compound	method	remark	result
Cmcm InVO4(001) on Fm-3m Rb2S(111)	ML-r2SCAN+rVV10 with HSE06 band edges	-	VBO (InVO$_{4}$ relative to Rb$_{2}$S) -1.91 eV
GeS$_{2}$ (001) [P2$_{1}$/c]/Ag$_{2}$BaGeS$_{4}$ (100) [I-42m]	ML-r2SCAN+rVV10 with HSE06 band edges	-	VBO (GeS$_{2}$ relative to Ag$_{2}$BaGeS$_{4}$) -1.94 eV
P42/nmc HfO2(100) on I-42d CuInSe2(110)	ML-r2SCAN+rVV10 with HSE06 band edges	-	VBO (HfO$_{2}$ relative to CuInSe$_{2}$) -3.14 eV
NdNbO$_{4}$ (22-1) [C2/c]/TlBiS$_{2}$ (01-12) [R-3m]	ML-r2SCAN+rVV10 with HSE06 band edges	4f levels left out	VBO (NdNbO$_{4}$ relative to TlBiS$_{2}$) -2.85 eV
P63mc AlN(10-10) on Fm-3m CdO(100)	ML-r2SCAN+rVV10 with HSE06 band edges	-	VBO (AlN relative to CdO) 0.43 eV
Si$_{3}$Ge (112) [P-4m2] [diamond structure (110)]/BaTe (100) [Fm-3m]	ML-r2SCAN+rVV10 with HSE06 band edges	-	VBO (Si$_{3}$Ge relative to BaTe) 0.95 eV
NaLuS$_{2}$ (10-14) [R-3m]/Te (10-10) [P3$_{1}$21]	ML-r2SCAN+rVV10 with HSE06 band edges	-	VBO (NaLuS$_{2}$ relative to Te) -1.17 eV
BeO (10-10) [P6$_{3}$mc]/CuGaS$_{2}$ (101) [I-42d]	ML-r2SCAN+rVV10 with HSE06 band edges	-	VBO (BeO relative to CuGaS$_{2}$) -3.24 eV
Cmc21 ZrGeTe4(010) on P42/mnm TiO2(110)	ML-r2SCAN+rVV10 with HSE06 band edges	-	VBO (ZrGeTe$_{4}$ relative to TiO$_{2}$) 2.88 eV
BaSnO$_{3}$ (110) [Pm-3m]/AgAuF$_{4}$ (110) [I4/mcm]	ML-r2SCAN+rVV10 with HSE06 band edges	-	VBO (BaSnO$_{3}$ relative to AgAuF$_{4}$) 0.09 eV
ZnSe (110) [F-43m]/Zn$_{2}$PN$_{3}$ (100) [Cmc2$_{1}$]	ML-r2SCAN+rVV10 with HSE06 band edges	-	VBO (ZnSe relative to Zn$_{2}$PN$_{3}$) 0.58 eV
F-43m NbFeSb(100) on Pm-3m BaSnO3(110)	ML-r2SCAN+rVV10 with HSE06 band edges	-	VBO (NbFeSb relative to BaSnO$_{3}$) 2.47 eV